Learned estimates of DFT results for materials that may not exist

Q: What does ML-r2SCAN+rVV10 give for monoclinic MgBeSe<sub>2</sub> (P2/m)?
A: The second-order elastic constant C<sub>66</sub> is 29.1 GPa.

Q: What does ML-DFT (r2SCAN) give for monoclinic CoAu<sub>2</sub>F<sub>8</sub> (P2<sub>1</sub>/c)?
A: The theoretical density is 6.50 g/cc.

Q: What does ML-DFT (r2SCAN) give for monoclinic Mg<sub>7</sub>In<sub>5</sub> (C2/m)?
A: The visible light transmittance of a 10 nm film is 15.6 %.

Q: What does ML-DFT (r2SCAN) give for monoclinic Ca<sub>2</sub>Ni<sub>5</sub>PdPtAu<sub>2</sub> (C2/c)?
A: The imaginary part of the dielectric function at 633 nm is 19.9.

Task: estimate the ML-DFT (r2SCAN) result for hexagonal CaInGaP<sub>2</sub> (P6<sub>3</sub>/mmc).
Answer: phonon free energy F<sub>ph</sub>(600 K) -148 meV per atom

Q: What does ML-r2SCAN+rVV10 give for the monoclinic VF<sub>5</sub>(110) surface (C2/c)?
A: The estimated surface band gap is 3.09 eV.

Q: What does ML-r2SCAN+rVV10 shifted to the HSE06 gap give for triclinic Sr<sub>2</sub>H<sub>13</sub>C<sub>20</sub>SN<sub>5</sub> (P-1)?
A: The lowest photon energy with direct absorption coefficient α<sub>dir</sub> ≥ 10 μm⁻¹ is 3.52 eV.

Q: What does ML-r2SCAN shifted to the HSE06 gap give for YFeO3 (Pnma)?
A: The refractive index in the long-wavelength limit is 2.18.

Q: What does ML-DFT (r2SCAN) give for Hg4NiRh2Zn (R-3m)?
A: The E<sub>coh</sub> per atom is 2.30 eV/atom.

Q: What does ML-DFT (r2SCAN) give for Sm4N2Te2O (C2/m)?
A: The E<sub>coh</sub> per atom is 5.89 eV/atom.

Task: estimate the ML-DFT (r2SCAN) result for Mo3Te4 (P-1).
Answer: phonon free energy F<sub>ph</sub>(100 K) 22.6 meV per atom

Task: estimate the ML-r2SCAN + spin-orbit coupling result for orthorhombic KIn(TeO<sub>3</sub>)<sub>2</sub> (Pnma).
Answer: r2SCAN gap with SOC 3.36 eV